Surrogate-model predictions (not calculations).

With ML-r2SCAN, we obtain for a dilute Sc dopant in W an E_sol relative to the pure solute element of 0.17 eV. With ML-r²SCAN+rVV10, we obtain for monolayer Bi2Te3 on Ni(111) an ideal work of separation (unrelaxed) of 1.48 J/m^2.